Surrogate-model predictions for possibly hypothetical materials:

formula & symmetry & functional & result \\
\hline
cubic Rb$_2$NaBiCl$_6$ & Fm$\bar{3}$m & ML-r2SCAN+rVV10 & distance to the next conduction band 0.5 eV \\
hexagonal Tl$_3$OI & P6$_3$/mmc & ML-r2SCAN+rVV10 & electron density of states mass 0.5 m_e \\
monoclinic SrCo$_2$Sb$_2$ & P2$_1$/m & ML-DFT (r2SCAN) & interband ε2 (2 eV) 11 \\
tetragonal Sr$_2$Pt$_7$GeP$_3$ & I$\bar{4}$m2 & ML-DFT (r2SCAN) & states at Fermi level with spin-orbit coupling 0.42 per eV per atom \\